Estimated by a model fitted to DFT

At the ML-predicted HSE06 level, Ni in place of one W atom beside Cl replacing a Se atom in bulk 2H-WSe2 (remark: shallow levels aren't counted) shows an energy of the 0/-1 transition below the conduction band bottom of 0.77 eV.
At the surrogate HSE06 level, a complex of Ta at an In site and a N interstitial in bixbyite In2O3 [Ia-3] (remark: shallow levels aren't counted) shows a transition level below conduction band (+3/+2) of 1.52 eV.
According to ML-estimated HSE06, an O interstitial beside a Mn interstitial in zinc-blende SiGe (an ordered alloy) (remark: shallow levels aren't counted) has a distance of the +2/+1 level below the conduction band of 0.99 eV.
At the ML-predicted HSE06 level, Cl on C's site next to interstitial vanadium (V, which isn't a vacancy) in C [Fd-3m] (remark: shallow levels aren't counted) shows a transition level below conduction band (-1/-2) of 0.1 eV.
At the ML-predicted HSE06 level, a nearest-neighbor pair of a Co_i interstitial and Ag in place of one Al atom in theta-Al2O3 [C2/m] (remark: shallow levels aren't counted) shows a E_C − ε(-1/-2) of 0.11 eV.
According to ML-HSE06, the C-on-Y substitution next to one Al atom in place of a host Y atom in cubic Y2O3 [Ia-3] (remark: shallow levels aren't counted) has a transition level below conduction band (+3/+2) of 5.07 eV.
According to surrogate HSE06, a vacancy of W next to interstitial O in bulk 2H-WS2 (remark: shallow levels aren't counted) has a -1/-2 transition level relative to the CBM (downward) of 0.63 eV.
At the estimated HSE06 level, a single Mn atom replacing Zn next to a vacant Zn site in wurtzite ZnO [P63mc] (remark: shallow levels aren't counted) shows a +1/0 transition level relative to the CBM (downward) of 1.75 eV.
At the surrogate HSE06 level, substitutional Sr on the B site and P on the N sublattice on neighbouring sites in BN [F-43m] (remark: shallow levels aren't counted) shows a depth of the 0/-1 level below the CBM of 3.16 eV.
At the ML-estimated HSE06 level, K on Mo's site next to interstitial Cl in 2H-MoS2 [P63/mmc] (remark: shallow levels aren't counted) shows an energy of the -1/-2 transition below the conduction band bottom of 0.62 eV.
At the ML-HSE06 level, the C_Al-S_N complex in wurtzite AlN (remark: shallow levels aren't counted) shows a depth of the -1/-2 level below the CBM of 1.26 eV.
At the ML-estimated HSE06 level, the first-neighbour pair formed by Ti at a site normally held by Hf and As substituting for Hf in Hf0.5Zr0.5O2 in hafnia's polar orthorhombic form, with Hf and Zr in alternate (001) planes (remark: shallow levels aren't counted) shows a E_C − ε(-4/-5) of 0.11 eV.
At the surrogate DFT-HSE06 level, a complex of vanadium in an interstitial position and silver replacing magnesium in MgO (remark: shallow levels aren't counted) shows a transition level below conduction band (+2/+1) of 3.64 eV.
At the surrogate HSE06 level, the first-neighbour pair formed by the C_i defect and the Ta_Ga substitutional defect in monoclinic Ga2O3 (remark: shallow levels aren't counted) shows a +3/+2 level below the conduction band minimum of 1.93 eV.
According to estimated HSE06, the Ge_Si-Co_i complex in 4H-SiC (remark: shallow levels aren't counted) has a E_C − ε(0/-1) of 0.1 eV.
According to ML-estimated HSE06, substitutional B on the Si site with one Zr atom in place of a host Si atom as its nearest neighbour in HfSiO4 [I41/amd] (remark: shallow levels aren't counted) has a transition level below conduction band (-1/-2) of 0.27 eV.
According to ML-predicted HSE06, a nearest-neighbor pair of iodine replacing an oxygen atom and carbon substituting for oxygen in quartz (SiO2) [P3221] (remark: shallow levels aren't counted) has a CBM-referenced depth of ε(0/-1) of 3.1 eV.
According to ML-estimated HSE06, the first-neighbour pair formed by P occupying one Ca site and a single Y atom replacing Ca in cubic CaF2 (remark: shallow levels aren't counted) has a transition level below conduction band (-2/-4) of 0.44 eV.
At the ML-predicted HSE06 level, substitutional Br on the O site and a vacancy on the Hf sublattice side by side in HfO2 [Pca21] (remark: shallow levels aren't counted) shows a +1/-1 transition level relative to the CBM (downward) of 4.45 eV.
At the ML-estimated HSE06 level, a vacancy on the Zr sublattice with the Ag_Zr substitutional defect as its nearest neighbour in monoclinic ZrO2 [P21/c] (remark: shallow levels aren't counted) shows a transition level below conduction band (-2/-3) of 3.19 eV.